To the reader: each result here is what a machine-learned model estimates the named functional would give, not a calculation or measurement. Some random noise has been added.

With the ML-r2SCAN meta-GGA functional, the relaxed separation work (lower of the values for leaving the impurity on the film or on the substrate) for Ag (111) on B-type pentoxide-type Nb₂O₅ (111) with 2.0 C atoms per square nanometre trapped beneath the film (remark: not checked against measurements) works out to 0.38 J m-2.
Property: relaxed separation energy per unit area; system: a layer of Sc (0001) on a substrate of B-terminated aluminium diboride-type HfB₂ (0001) with an amount of N equivalent to 0.57 ML sandwiched between them (remark: this method has passed no lab check, and failed one on pairs that react); ML-r2SCAN+rVV10 value: 3.67 J m-2.
Density functional theory with ML-r2SCAN+rVV10 puts the relaxed work of separation (cost per unit area of detaching the film, with the impurity on the more favourable face) for Cd (0001) on B-terminated CuAl2-type Ta₂B (001) with Si at 0.85 monolayer coverage trapped beneath the film (remark: this method has passed no lab check, and failed one on pairs that react) at 1.04 J m-2.
This section concerns Ce (111)/α-MoB-type MoB (110) with O at a coverage of 1/2 ML between film and substrate (remark: this method has passed no lab check, and failed one on pairs that react), whose relaxed interfacial work of separation in ML-r2SCAN+rVV10 is about 2.1 J m-2.
